Estimates for ideal, clean interfaces

[ML-estimated r2SCAN+rVV10] Pm-3m ZrRu(111) on top of P6/mmm Li3N(10-10) (remark: this method failed a lab check: work of separation): ideal work of separation (W_sep) = 2.31 J/m²
[ML-estimated r2SCAN+rVV10] I4/mmm Sr2ZnN2(001) on top of P4/nmm NdSF(001): ideal work of separation (W_sep) = 0.98 J/m²
[ML-estimated r2SCAN+rVV10] Im-3m W(110) on top of P2_1/c Pd7Se2(10-1): ideal work of separation (W_sep) = 4.32 J/m²
[ML-estimated r2SCAN+rVV10] Pm-3m BaMoO3(110) on top of Cmcm BaPdS2(110) (remark: this method failed a lab check: work of separation): ideal work of separation (W_sep) = 0.79 J/m²
[ML-estimated r2SCAN+rVV10] P6_3/mmc Ru(10-10) on top of Pnma Ru4Si3(010): ideal work of separation (W_sep) = 4.81 J/m²
[ML-estimated r2SCAN+rVV10] Im-3m V(100) on top of Im-3m Mo(110): ideal work of separation (W_sep) = 4.75 J/m²
[ML-estimated r2SCAN+rVV10] Im-3m Ra(100) on top of Fm-3m PaAs(100): ideal work of separation (W_sep) = 0.83 J/m²
[ML-estimated r2SCAN+rVV10] Pmmn RuB2(110) on top of F-43m AgI(110) (remark: this method failed a lab check: work of separation): ideal work of separation (W_sep) = 1.01 J/m²
[ML-estimated r2SCAN+rVV10] Pm-3m SrHg(110) on top of P-3m1 Co2AlSi2(0001): ideal work of separation (W_sep) = 1.99 J/m²
[ML-estimated r2SCAN+rVV10] Immm Nb3B4(001) on top of C2/c Pd5B2(201): ideal work of separation (W_sep) = 4.08 J/m²
[ML-estimated r2SCAN+rVV10] Fm-3m Au(111) on top of P-42_1c Pd4Se(110): ideal work of separation (W_sep) = 2.68 J/m²
[ML-estimated r2SCAN+rVV10] I4/mcm Hf2Si(001) on top of I4/mmm Ca4Bi2O(001) (remark: this method failed a lab check: work of separation): ideal work of separation (W_sep) = 1.55 J/m²
[ML-estimated r2SCAN+rVV10] Fd-3m ZrW2(111) on Fd-3m HfMo2(111): ideal work of separation (W_sep) = 7.07 J/m²
[ML-estimated r2SCAN+rVV10] R-3 Mo3Te4(10-11) on top of C2/c Ta6S(10-1): ideal work of separation (W_sep) = 1.83 J/m²
[ML-estimated r2SCAN+rVV10] Fm-3m Ca(111) on top of P6_422 TaSi2(10-10): ideal work of separation (W_sep) = 2.44 J/m²
[ML-estimated r2SCAN+rVV10] P-6m2 WC(10-11) on Fm-3m Ag(100): ideal work of separation (W_sep) = 2.7 J/m²